Learned estimates of DFT results:

Calculations on the interface of BaTiO₃ with Ba₀.₅Sr₀.₅HfO₃ on KTaO₃(001) with an ML model of a dielectric-dependent hybrid+SOC (remark: this method failed a lab check) yield an electron barrier from the first layer into the second of 2.06 eV.

Calculations on Ba0.5Pb0.5Hf0.75Ti0.25O3/Ba0.5Pb0.5Hf0.25Ge0.75O3 on PbTiO3(001) with an ML model of a dielectric-dependent hybrid+SOC (remark: this method failed a lab check) yield an electron barrier from the first layer into the second of -0.53 eV.

Calculations on the interface of SrZr₀.₅Sn₀.₅O₃ with BiScO₃ on PbSnO₃(001) with an ML model of a dielectric-dependent hybrid+SOC (remark: this method failed a lab check) yield an electron barrier from the first layer into the second of -1.90 eV.

Calculations on SrTi0.25Ge0.75O3/NaTa0.5Sb0.5O3 on BaSn0.5Ge0.5O3(001) with an ML model of a dielectric-dependent hybrid+SOC (remark: this method failed a lab check) yield an electron barrier from the first layer into the second of 0.41 eV.

With an ML model of a dielectric-dependent hybrid+SOC, we obtain for the interface of SrZr₀.₂₅Hf₀.₇₅O₃ with AgTaO₃ on KTa₀.₅Nb₀.₅O₃(001) (remark: this method failed a lab check) an electron barrier from the first layer into the second of -1.98 eV.

With an ML model of a dielectric-dependent hybrid+SOC, we obtain for the interface of Sr₀.₅Pb₀.₅HfO₃ with SrZr₀.₇₅Hf₀.₂₅O₃ on BaTiO₃(001) (remark: this method failed a lab check) an electron barrier from the first layer into the second of 0.80 eV.

Calculations on the interface of β-(Al₀.₃₇₅Ga₀.₆₂₅)₂O₃ with β-Al₁.₂₅In₀.₂₅Ga₀.₅O₃ on β-Al₁.₅In₀.₅O₃(2̄01) with an ML model of a dielectric-dependent hybrid+SOC (remark: this method failed a lab check) yield an electron barrier from the first layer into the second of 0.21 eV.

Calculations on the interface of NaTaO₃ with Ba₀.₅Sr₀.₅HfO₃ on CaZr₀.₅Ge₀.₅O₃(001) with an ML model of a dielectric-dependent hybrid+SOC (remark: this method failed a lab check) yield an electron barrier from the first layer into the second of 1.50 eV.

Calculations on the interface of SrGeO₃ with NaSbO₃ on PrGaO₃(001) with an ML model of a dielectric-dependent hybrid+SOC (remark: this method failed a lab check) yield an electron barrier from the first layer into the second of 0.29 eV.

Calculations on the interface of PbTiO₃ with KNbO₃ on BaTiO₃(001) with an ML model of a dielectric-dependent hybrid+SOC (remark: this method failed a lab check) yield an electron barrier from the first layer into the second of -0.47 eV.

Calculations on the interface of KTaO₃ with PbHfO₃ on SrHf₀.₂₅Sn₀.₇₅O₃(001) with an ML model of a dielectric-dependent hybrid+SOC (remark: this method failed a lab check) yield an electron barrier from the first layer into the second of 0.60 eV.

Calculations on the interface of Ca₀.₅Pb₀.₅HfO₃ with LaAl₀.₅Sc₀.₅O₃ on KNbO₃(001) with an ML model of a dielectric-dependent hybrid+SOC (remark: this method failed a lab check) yield an electron barrier from the first layer into the second of 0.87 eV.

With an ML model of a dielectric-dependent hybrid+SOC, we obtain for the interface of PbHfO₃ with LaAl₀.₇₅In₀.₂₅O₃ on KTaO₃(001) (remark: this method failed a lab check) an electron barrier from the first layer into the second of 2.35 eV.

Calculations on the interface of Ba₀.₅Sr₀.₅TiO₃ with YScO₃ on NaTaO₃(001) with an ML model of a dielectric-dependent hybrid+SOC (remark: this method failed a lab check) yield an electron barrier from the first layer into the second of 3.26 eV.

With an ML model of a dielectric-dependent hybrid+SOC, we obtain for the interface of Ba₀.₅Sr₀.₅ZrO₃ with SrSnO₃ on Sr₀.₅Pb₀.₅SnO₃(001) (remark: this method failed a lab check) an electron barrier from the first layer into the second of -1.51 eV.

With an ML model of a dielectric-dependent hybrid+SOC, we obtain for β-Al0.5In0.25Ga1.25O3/β-Al1.5Ga0.5O3 on β-Al1.5In0.5O3(001) (remark: this method failed a lab check) an electron barrier from the first layer into the second of 1.08 eV.

With an ML model of a dielectric-dependent hybrid+SOC, we obtain for the interface of β-Ga₂O₃ with β-(Al₀.₆₂₅Ga₀.₃₇₅)₂O₃ on β-Ga₂O₃(001) (remark: this method failed a lab check) an electron barrier from the first layer into the second of 1.09 eV.

With an ML model of a dielectric-dependent hybrid+SOC, we obtain for the interface of Ba₀.₅Pb₀.₅HfO₃ with Ba₀.₅Pb₀.₅ZrO₃ on YScO₃(001) (remark: this method failed a lab check) an electron barrier from the first layer into the second of 0.11 eV.

Calculations on the interface of SrSn₀.₂₅Ti₀.₇₅O₃ with SrTiO₃ on AgNbO₃(001) with an ML model of a dielectric-dependent hybrid+SOC (remark: this method failed a lab check) yield an electron barrier from the first layer into the second of -0.05 eV.

Calculations on the interface of β-(Al₀.₇₅In₀.₂₅)₂O₃ with β-Al₁.₂₅In₀.₅Ga₀.₂₅O₃ on β-Al₀.₂₅Ga₁.₇₅O₃(010) with an ML model of a dielectric-dependent hybrid+SOC (remark: this method failed a lab check) yield an electron barrier from the first layer into the second of -0.43 eV.

With an ML model of a dielectric-dependent hybrid+SOC, we obtain for the interface of CaSnO₃ with PbSnO₃ on YInO₃(001) (remark: this method failed a lab check) an electron barrier from the first layer into the second of -0.32 eV.

With an ML model of a dielectric-dependent hybrid+SOC, we obtain for the interface of Ba₀.₅Pb₀.₅Ti₀.₇₅Ge₀.₂₅O₃ with SrSn₀.₂₅Ti₀.₇₅O₃ on SrTiO₃(001) (remark: this method failed a lab check) an electron barrier from the first layer into the second of 0.18 eV.

With an ML model of a dielectric-dependent hybrid+SOC, we obtain for LaGaO3/PbZr0.5Ti0.5O3 on K0.5Ag0.5Ta0.75Sb0.25O3(001) (remark: this method failed a lab check) an electron barrier from the first layer into the second of -1.38 eV.

Calculations on the interface of La₀.₅Y₀.₅Al₀.₅In₀.₅O₃ with K₀.₅Na₀.₅TaO₃ on NdGaO₃(001) with an ML model of a dielectric-dependent hybrid+SOC (remark: this method failed a lab check) yield an electron barrier from the first layer into the second of -2.51 eV.

Calculations on the interface of NaTa₀.₂₅Sb₀.₇₅O₃ with AgTaO₃ on GdScO₃(001) with an ML model of a dielectric-dependent hybrid+SOC (remark: this method failed a lab check) yield an electron barrier from the first layer into the second of 0.51 eV.

With an ML model of a dielectric-dependent hybrid+SOC, we obtain for the interface of β-(In₀.₁₂₅Ga₀.₈₇₅)₂O₃ with β-AlIn₀.₅Ga₀.₅O₃ on β-Al₀.₅Ga₁.₅O₃(2̄01) (remark: this method failed a lab check) an electron barrier from the first layer into the second of 0.30 eV.

With an ML model of a dielectric-dependent hybrid+SOC, we obtain for the interface of β-(Al₀.₇₅Ga₀.₂₅)₂O₃ with β-Al₁.₂₅In₀.₂₅Ga₀.₅O₃ on β-Ga₂O₃(010) (remark: this method failed a lab check) an electron barrier from the first layer into the second of -0.72 eV.

With an ML model of a dielectric-dependent hybrid+SOC, we obtain for SrHf0.5Ti0.5O3/CaTiO3 on LSAT(001) (remark: this method failed a lab check) an electron barrier from the first layer into the second of -0.67 eV.

Calculations on the interface of β-Ga₂O₃ with β-(Al₀.₇₅In₀.₂₅)₂O₃ on β-AlGaO₃(001) with an ML model of a dielectric-dependent hybrid+SOC (remark: this method failed a lab check) yield an electron barrier from the first layer into the second of 0.75 eV.

Calculations on the interface of β-(Al₀.₇₅Ga₀.₂₅)₂O₃ with β-AlIn₀.₂₅Ga₀.₇₅O₃ on β-Ga₂O₃(001) with an ML model of a dielectric-dependent hybrid+SOC (remark: this method failed a lab check) yield an electron barrier from the first layer into the second of -0.73 eV.

With an ML model of a dielectric-dependent hybrid+SOC, we obtain for K0.5Ag0.5NbO3/PbTiO3 on Ba0.5Ca0.5HfO3(001) (remark: this method failed a lab check) an electron barrier from the first layer into the second of 0.31 eV.

Calculations on the interface of SrGeO₃ with Sr₀.₅Pb₀.₅TiO₃ on Sr₀.₅Pb₀.₅TiO₃(001) with an ML model of a dielectric-dependent hybrid+SOC (remark: this method failed a lab check) yield an electron barrier from the first layer into the second of 1.35 eV.